- LaAl0.75Sc0.25O3/Sr0.5Pb0.5SnO3 on SrHf0.5Sn0.5O3(001): an ML model of a dielectric-dependent hybrid with spin–orbit coupling (remark: this method failed a lab check) conduction band discontinuity ΔE$_c$ (positive if higher in the second layer) -2.3 eV
- Ba0.5Ca0.5TiO3/KTa0.25Sb0.75O3 on SrHfO3(001): an ML model of a dielectric-dependent hybrid with spin–orbit coupling (remark: this method failed a lab check) conduction band discontinuity ΔE$_c$ (positive if higher in the second layer) -1.2 eV
- β-Al$_{0.75}$In$_{0.5}$Ga$_{0.75}$O$_3$/β-Ga$_2$O$_3$ heterojunction, ($\bar{2}$01) orientation, at the in-plane lattice constant of β-In$_{0.5}$Ga$_{1.5}$O$_3$: an ML model of a dielectric-dependent hybrid with spin–orbit coupling (remark: this method failed a lab check) conduction band discontinuity ΔE$_c$ (positive if higher in the second layer) -0.4 eV
- BaZrO$_3$/LaGa$_x$Sc$_{1-x}$O$_3$ (x = 0.5) heterojunction, (001) orientation, at the in-plane lattice constant of SrTiO$_3$: an ML model of a dielectric-dependent hybrid with spin–orbit coupling (remark: this method failed a lab check) conduction band discontinuity ΔE$_c$ (positive if higher in the second layer) 1.8 eV
- β-Al$_{0.25}$In$_{0.5}$Ga$_{1.25}$O$_3$/β-(Al$_x$Ga$_{1-x}$)$_2$O$_3$ (x = 0.125) heterojunction, ($\bar{2}$01) orientation, at the in-plane lattice constant of β-Al$_{0.25}$Ga$_{1.75}$O$_3$: an ML model of a dielectric-dependent hybrid with spin–orbit coupling (remark: this method failed a lab check) conduction band discontinuity ΔE$_c$ (positive if higher in the second layer) 0.3 eV
- NaTa0.75Sb0.25O3/YAl0.25In0.75O3 on Na0.5Ag0.5NbO3(001): an ML model of a dielectric-dependent hybrid with spin–orbit coupling (remark: this method failed a lab check) conduction band discontinuity ΔE$_c$ (positive if higher in the second layer) 1.2 eV
- AgTaO$_3$/KTaO$_3$ heterojunction, (001) orientation, at the in-plane lattice constant of CaZr$_{0.5}$Ge$_{0.5}$O$_3$: an ML model of a dielectric-dependent hybrid with spin–orbit coupling (remark: this method failed a lab check) conduction band discontinuity ΔE$_c$ (positive if higher in the second layer) -0.2 eV
- NaNbO$_3$/NaTaO$_3$ heterojunction, (001) orientation, at the in-plane lattice constant of SrTiO$_3$: an ML model of a dielectric-dependent hybrid with spin–orbit coupling (remark: this method failed a lab check) conduction band discontinuity ΔE$_c$ (positive if higher in the second layer) 0.7 eV
- β-AlGaO$_3$/β-Ga$_2$O$_3$ heterojunction, (010) orientation, at the in-plane lattice constant of β-Ga$_2$O$_3$: an ML model of a dielectric-dependent hybrid with spin–orbit coupling (remark: this method failed a lab check) conduction band discontinuity ΔE$_c$ (positive if higher in the second layer) -1.1 eV
- β-Al$_{0.25}$In$_{0.5}$Ga$_{1.25}$O$_3$/β-AlIn$_x$Ga$_{1-x}$O$_3$ (x = 0.5) heterojunction, (010) orientation, at the in-plane lattice constant of β-Al$_{1.25}$In$_{0.5}$Ga$_{0.25}$O$_3$: an ML model of a dielectric-dependent hybrid with spin–orbit coupling (remark: this method failed a lab check) conduction band discontinuity ΔE$_c$ (positive if higher in the second layer) 0.3 eV
- Ca$_{0.5}$Pb$_{0.5}$Zr$_{0.5}$Ge$_{0.5}$O$_3$/NaTa$_x$Sb$_{1-x}$O$_3$ (x = 0.25) heterojunction, (001) orientation, at the in-plane lattice constant of LaAl$_{0.5}$Sc$_{0.5}$O$_3$: an ML model of a dielectric-dependent hybrid with spin–orbit coupling (remark: this method failed a lab check) conduction band discontinuity ΔE$_c$ (positive if higher in the second layer) -2.0 eV
- β-Al$_x$In$_{1-x}$GaO$_3$ (x = 0.75)/β-(Al$_x$Ga$_{1-x}$)$_2$O$_3$ (x = 0.625) heterojunction, (010) orientation, at the in-plane lattice constant of β-Al$_{0.25}$In$_{0.5}$Ga$_{1.25}$O$_3$: an ML model of a dielectric-dependent hybrid with spin–orbit coupling (remark: this method failed a lab check) conduction band discontinuity ΔE$_c$ (positive if higher in the second layer) 0.7 eV
- KNb$_x$Sb$_{1-x}$O$_3$ (x = 0.5)/LaSc$_x$Lu$_{1-x}$O$_3$ (x = 0.5) heterojunction, (001) orientation, at the in-plane lattice constant of PbTiO$_3$: an ML model of a dielectric-dependent hybrid with spin–orbit coupling (remark: this method failed a lab check) conduction band discontinuity ΔE$_c$ (positive if higher in the second layer) 2.4 eV
- β-Al$_{0.25}$In$_{0.5}$Ga$_{1.25}$O$_3$/β-(Al$_x$Ga$_{1-x}$)$_2$O$_3$ (x = 0.75) heterojunction, ($\bar{2}$01) orientation, at the in-plane lattice constant of β-Ga$_2$O$_3$: an ML model of a dielectric-dependent hybrid with spin–orbit coupling (remark: this method failed a lab check) conduction band discontinuity ΔE$_c$ (positive if higher in the second layer) 1.3 eV
- Sr0.5Pb0.5ZrO3/CaSnO3 on SrSnO3(001): an ML model of a dielectric-dependent hybrid with spin–orbit coupling (remark: this method failed a lab check) conduction band discontinuity ΔE$_c$ (positive if higher in the second layer) -1.1 eV
- LaGa$_x$Sc$_{1-x}$O$_3$ (x = 0.5)/LaGaO$_3$ heterojunction, (001) orientation, at the in-plane lattice constant of SrTiO$_3$: an ML model of a dielectric-dependent hybrid with spin–orbit coupling (remark: this method failed a lab check) conduction band discontinuity ΔE$_c$ (positive if higher in the second layer) -1.0 eV
- β-Ga$_2$O$_3$/β-(Al$_x$Ga$_{1-x}$)$_2$O$_3$ (x = 0.75) heterojunction, (001) orientation, at the in-plane lattice constant of β-Al$_{0.25}$Ga$_{1.75}$O$_3$: an ML model of a dielectric-dependent hybrid with spin–orbit coupling (remark: this method failed a lab check) conduction band discontinuity ΔE$_c$ (positive if higher in the second layer) 1.3 eV
- BaHf$_x$Ti$_{1-x}$O$_3$ (x = 0.25)/YLuO$_3$ heterojunction, (001) orientation, at the in-plane lattice constant of LaYO$_3$: an ML model of a dielectric-dependent hybrid with spin–orbit coupling (remark: this method failed a lab check) conduction band discontinuity ΔE$_c$ (positive if higher in the second layer) 3.1 eV
- β-(Al$_x$Ga$_{1-x}$)$_2$O$_3$ (x = 0.125)/β-Al$_x$In$_{1-x}$GaO$_3$ (x = 0.5) heterojunction, (001) orientation, at the in-plane lattice constant of β-Al$_{0.5}$Ga$_{1.5}$O$_3$: an ML model of a dielectric-dependent hybrid with spin–orbit coupling (remark: this method failed a lab check) conduction band discontinuity ΔE$_c$ (positive if higher in the second layer) -0.3 eV
- La$_{0.5}$Y$_{0.5}$Al$_{0.75}$In$_{0.25}$O$_3$/K$_{0.5}$Na$_{0.5}$Ta$_{0.25}$Nb$_{0.75}$O$_3$ heterojunction, (001) orientation, at the in-plane lattice constant of Sr$_{0.5}$Pb$_{0.5}$TiO$_3$: an ML model of a dielectric-dependent hybrid with spin–orbit coupling (remark: this method failed a lab check) conduction band discontinuity ΔE$_c$ (positive if higher in the second layer) -3.5 eV
- β-Al$_{0.5}$In$_{0.25}$Ga$_{1.25}$O$_3$/β-Al$_{1.25}$In$_{0.5}$Ga$_{0.25}$O$_3$ heterojunction, ($\bar{2}$01) orientation, at the in-plane lattice constant of β-Al$_{0.5}$In$_{0.25}$Ga$_{1.25}$O$_3$: an ML model of a dielectric-dependent hybrid with spin–orbit coupling (remark: this method failed a lab check) conduction band discontinuity ΔE$_c$ (positive if higher in the second layer) 0.4 eV
- KTa$_x$Sb$_{1-x}$O$_3$ (x = 0.5)/KTaO$_3$ heterojunction, (001) orientation, at the in-plane lattice constant of KTaO$_3$: an ML model of a dielectric-dependent hybrid with spin–orbit coupling (remark: this method failed a lab check) conduction band discontinuity ΔE$_c$ (positive if higher in the second layer) -0.9 eV
- PbZrO$_3$/La$_x$Bi$_{1-x}$InO$_3$ (x = 0.5) heterojunction, (001) orientation, at the in-plane lattice constant of SrSnO$_3$: an ML model of a dielectric-dependent hybrid with spin–orbit coupling (remark: this method failed a lab check) conduction band discontinuity ΔE$_c$ (positive if higher in the second layer) 0.5 eV
- CaZr$_x$Sn$_{1-x}$O$_3$ (x = 0.5)/BaTiO$_3$ heterojunction, (001) orientation, at the in-plane lattice constant of KNbO$_3$: an ML model of a dielectric-dependent hybrid with spin–orbit coupling (remark: this method failed a lab check) conduction band discontinuity ΔE$_c$ (positive if higher in the second layer) -2.5 eV